# A fitted model's guesses for real and hypothetical materials (not first-principles results)

| Crystal | Method | Interfacial dipole [eV] |
|---|---|---|
| cubic sodium chloride (110) on a β-PbF2(110) substrate | ML-r²SCAN+rVV10 | 0.56 |